Output of a DFT surrogate (not calculations).

Os(0001)/MoSi$_2$N$_4$ monolayer junction by ML-r²SCAN+rVV10 with HSE06 band edges (remark: this method failed a lab check) -> n-SBH 0.99 eV
ZrTe$_2$/PtTe$_2$ monolayer junction by ML-r²SCAN+rVV10 with HSE06 band edges (remark: this method failed a lab check) -> n-SBH 0.88 eV
CoSi$_2$(111)/Sb$_2$Te$_3$ monolayer junction by ML-r²SCAN+rVV10 with HSE06 band edges (remark: this method failed a lab check) -> n-SBH -0.03 eV
TaC(100)/GaSe monolayer junction by ML-r²SCAN+rVV10 with HSE06 band edges (remark: this method failed a lab check) -> n-SBH 0.38 eV
Al(100)/PtS$_2$ monolayer junction by ML-r²SCAN+rVV10 with HSE06 band edges (remark: this method failed a lab check) -> n-SBH 1.09 eV
Cd(10-10)/ZrSe$_2$ monolayer junction by ML-r²SCAN+rVV10 with HSE06 band edges (remark: this method failed a lab check) -> n-SBH 0.23 eV
NbSe$_2$/PtS$_2$ monolayer junction by ML-r²SCAN+rVV10 with HSE06 band edges (remark: this method failed a lab check) -> n-SBH 1.40 eV
Sn(101)/HfS$_2$ monolayer junction by ML-r²SCAN+rVV10 with HSE06 band edges (remark: this method failed a lab check) -> n-SBH 0.28 eV
Al(111)/GeS monolayer junction by ML-r²SCAN+rVV10 with HSE06 band edges (remark: this method failed a lab check) -> n-SBH 0.90 eV
In(101)/BiOI monolayer junction by ML-r²SCAN+rVV10 with HSE06 band edges (remark: this method failed a lab check) -> n-SBH -0.44 eV
monolayer HfSe2 on Ti(10-11) by ML-r²SCAN+rVV10 with HSE06 band edges (remark: this method failed a lab check) -> n-SBH 0.30 eV
VTe$_2$/GaSe monolayer junction by ML-r²SCAN+rVV10 with HSE06 band edges (remark: this method failed a lab check) -> n-SBH 1.42 eV
Al(111)/Bi$_2$Se$_3$ monolayer junction by ML-r²SCAN+rVV10 with HSE06 band edges (remark: this method failed a lab check) -> n-SBH -0.86 eV
PtTe/h-BN monolayer junction by ML-r²SCAN+rVV10 with HSE06 band edges (remark: this method failed a lab check) -> n-SBH 3.58 eV
monolayer SnO on Co(10-10) by ML-r²SCAN+rVV10 with HSE06 band edges (remark: this method failed a lab check) -> n-SBH 1.78 eV
Ru(11-20)/WSSe monolayer (S side down) junction by ML-r²SCAN+rVV10 with HSE06 band edges (remark: this method failed a lab check) -> n-SBH 0.80 eV
monolayer InSe on PdBi2 by ML-r²SCAN+rVV10 with HSE06 band edges (remark: this method failed a lab check) -> n-SBH 0.08 eV
Ti$_3$C$_2$Cl$_2$/MoS$_2$ monolayer junction by ML-r²SCAN+rVV10 with HSE06 band edges (remark: this method failed a lab check) -> n-SBH 0.47 eV
Zn(0001)/TiS$_3$ monolayer junction by ML-r²SCAN+rVV10 with HSE06 band edges (remark: this method failed a lab check) -> n-SBH 0.22 eV
HfSiS/MoSe$_2$ monolayer junction by ML-r²SCAN+rVV10 with HSE06 band edges (remark: this method failed a lab check) -> n-SBH 0.98 eV
TaN(100)/WSSe monolayer (Se side down) junction by ML-r²SCAN+rVV10 with HSE06 band edges (remark: this method failed a lab check) -> n-SBH 0.43 eV
monolayer MoSi2N4 on NbC(100) by ML-r²SCAN+rVV10 with HSE06 band edges (remark: this method failed a lab check) -> n-SBH 0.05 eV
Cd(0001)/α-In$_2$Se$_3$ monolayer (tetrahedral In down) junction by ML-r²SCAN+rVV10 with HSE06 band edges (remark: this method failed a lab check) -> n-SBH 0.08 eV
Mo(110)/Sb$_2$Te$_3$ monolayer junction by ML-r²SCAN+rVV10 with HSE06 band edges (remark: this method failed a lab check) -> n-SBH -0.27 eV